Calculated results with some random noise added

A Ta–Cl defect pair ($\mathrm{Ta_{Zr}}$–$\mathrm{Cl_{O}}$) in baddeleyite (ZrO$_{2}$) was studied in approximate DFT-HSE06, where its binding energy (positive if they attract) (Cl_O(+1) + Ta_Zr(+1) → Cl_O–Ta_Zr(+2)) equals -0.05 eV. Ca on Al's site next to a vacancy of O in α-Al2O3 (R-3c) was studied in approximate DFT-HSE06, where its binding energy (positive if they attract) (Fermi level at the conduction band's bottom) equals 0.45 eV. Within approximate DFT-HSE06, Hf on Al's site next to Zn on Al's site in wurtzite AlN (P63mc) is found to have a transition level above valence band (0/-1) of 5.74 eV. $\mathrm{Be_{i}}$ diffusion in Cu$_{2}$O (Pn$\bar{3}$m) (cuprite, +2 charge state) was studied in approximate DFT-r2SCAN (remark: In r2SCAN a form with the displaced host atom further from the guest, or the host further rearranged, lies up to 0.1 eV below the lowest compact form; The lowest form's or the saddle's largest moves, in the smaller cell and then in HSE06, add up to over 0.8 Å, so HSE06's value is less sure), where its migration barrier (in all three dimensions) equals 0.42 eV. A N–Sb defect pair ($\mathrm{N_{i}}$–$\mathrm{Sb_{Si}}$) in Si-I was studied in approximate DFT-HSE06, where its transition level above valence band (+1/0) equals 0.03 eV. A Li–B defect pair ($\mathrm{Li_{i}}$–$\mathrm{B_{Si}}$) in α-quartz SiO$_{2}$ was studied in approximate DFT-HSE06, where its binding energy (positive if they attract) (B_Si(0) + Li_i(+1) → B_Si–Li_i(+1)) equals 0.06 eV. A H–Mn defect pair ($\mathrm{H_{i}}$–$\mathrm{Mn_{Ga}}$) in hexagonal GaN was studied in approximate DFT-HSE06, where its binding energy (positive if they attract) (Mn_Ga(+1) + H_i(+1) → Mn_Ga–H_i(+2)) equals -0.11 eV. Within approximate DFT-HSE06, Ca on Hf's site next to Sc on Hf's site in monoclinic HfO2 (P21/c) (remark: the host may rearrange around Ca_Hf–Sc_Hf(0); the host may rearrange around Ca_Hf–Sc_Hf(-1)) is found to have a transition level above valence band (0/-1) of 0.53 eV.